Estimated by a model fitted to DFT

Task: estimate the estimated HSE06 hybrid DFT result for the hafnium self-interstitial complexed with yttrium at the zirconium position (Hf$_{\mathrm{i}}$–Y$_{\mathrm{Zr}}$) in ordered Hf$_{0.5}$Zr$_{0.5}$O$_{2}$ in Pc (an ordered alloy).
Answer: binding energy (> 0 is attractive) for neutral defects 4.43 eV